Output of a DFT surrogate:

[ML-r²SCAN+rVV10] Sr2MnAlS5 [Cmc21]: B = 46 GPa
[ML-r²SCAN] MoAu3Ba4 [Pmm2]: B = 29 GPa
[ML-r²SCAN] Rh3B [Cm]: B = 242 GPa
[ML-r²SCAN] Nb5Rh10CdB4 [P4/m]: B = 251 GPa
[ML-r²SCAN] Ti3NiB2Mo20 [I-4m2]: B = 255 GPa
[ML-r²SCAN+U] BaZnFeP2O8 [P-1]: B = 76 GPa
[ML-r²SCAN] Ca5AgSi2 [I4/mcm]: B = 37 GPa
[ML-r²SCAN] Pt8Cu3B6 [Fmmm]: B = 218 GPa
[ML-r²SCAN] GaAl24Gd4Ca28Si7 [P-6]: B = 47 GPa
[ML-r²SCAN] Ga7Tl6B7Se2O26 [P3m1]: B = 58 GPa
[ML-r²SCAN] MgPd3Ga2 [P212121]: B = 132 GPa
[ML-r²SCAN+U] LiZn2CoMn2O8 [Cmc21]: B = 168 GPa
[ML-r²SCAN] Ni3Cr2Nb3Sc8 [Pmmn]: B = 90 GPa
[ML-r²SCAN+rVV10] C8H10BrN3S2 [Cc]: B = 12 GPa
[ML-r²SCAN] Cu2Ac2O5 [Im-3]: B = 127 GPa
[ML-r²SCAN] Zn5Co6Ta [Cmmm]: B = 151 GPa